Machine-learning estimates.

We ran ML-r²SCAN on K4Na2Sc3I3O18 (P2/m) and found that its predicted band gap is 2.35 eV. When amorphous Zr69Sc16Hf12Si3 oxide is calculated with ML-r2SCAN with HSE06's shift (remark: a learned potential made the glass; this method failed a lab check), the predicted Tauc gap is 5.16 eV. We ran ML-r2SCAN with HSE06 band edges on nitrogen substituting for selenium (N_Se) in AgCu2PSe4 (I-42m) (remark: further charges may be stable) and found that its transition level above valence band (0/-1) is 0.05 eV. When a tetragonal MnIr(112)/orthorhombic LaLuO3(111) stack is calculated with ML-r2SCAN+rVV10 with HSE06 band edges (remark: this method failed a lab check), the electron barrier is 3.43 eV.